ML estimates for materials that may not exist (not calculations):

[ML-r2SCAN+rVV10] AgCdDySe3 (space group No. 198) (remark: 4f levels left out): predicted bandgap energy = 1.62 eV
[ML-HSE] NiO (space group Pca21), Gd on Ni's site (remark: further charges may be stable; 4f levels left out): acceptor ionization energy (-/0) = 3.11 eV
[ML-r2SCAN+rVV10] amorphous Si38Ti62 at 1.981 g/cm³ (remark: a learned potential made the glass): formation energy relative to the pure elements = -0.42 eV per atom
[ML-r²SCAN] CsCd3Sn2 (space group No. 71): plasma frequency = 3.21 eV
[ML-r²SCAN] Sn2ScVS6 (space group No. 14), 300 K: lattice thermal conductivity κ_pure of isotopically pure material = 1.07 W/(m·K)
[ML-r2SCAN+rVV10 with HSE06 band edges] monolayer ZrS2 on Au(110) (remark: this method failed a lab check): electron Schottky barrier = 0.33 eV
[ML-r2SCAN with HSE06 band edges] Al4AsP3 (space group No. 31), point defect P(As) (remark: further charges may be stable): acceptor ionization energy (-/0) = 2.46 eV
[ML-r2SCAN+rVV10] amorphous Sn44Ge27Co27Na2 oxide (remark: a learned potential made the glass): mass density = 5.68 g/cm³
[ML-r2SCAN+rVV10 with HSE06 band edges] CuP10 (space group No. 2), point defect C(P) (remark: further charges may be stable): acceptor ionization energy (-/0) = 0.53 eV
[ML-HSE] PbCuScTe3 (space group No. 63): predicted bandgap energy = 0.75 eV
[ML-r2SCAN on a learned potential's paths] AlMg2Ni9 (space group No. 166), migration of the Ni vacancy, path: the easiest: diffusion barrier = 1.15 eV
[ML-r2SCANh] Ba3Sn2O7 (space group No. 36): static dielectric constant κ = 17.1